Rough figures, taken from calculations and perturbed at random.

In this work, the binding energy (positive if they attract) (Fermi level at the conduction band's bottom) for the As$_\text{Ga}$–As$_\text{Ga}$ center in GaAs (remark: the host may rearrange around As_Ga–As_Ga(0)) at the approximate HSE06 level is 0.65 eV.
The predicted binding energy (positive if they attract) (between neutral defects) for the Sb$_\text{Si}$–V$_\text{Si}$ center in Si, using approximate HSE06, is about 2.25 eV.
The approximate r2SCAN+rVV10 with HSE06 band edges prediction for the electron barrier from the lower sheet into the upper of HfS2 on MoTe2 is -0.8 eV.
Density functional theory with approximate r²SCAN puts the segregation energy (from the interior of In0.5Al0.5As) for the copper interstitial at the interface between In$_{0.5}$Al$_{0.5}$As and the In$_{0.5}$Ga$_{0.5}$As(001) substrate (1.44×10¹⁴ per cm²) at about 0.1 eV.
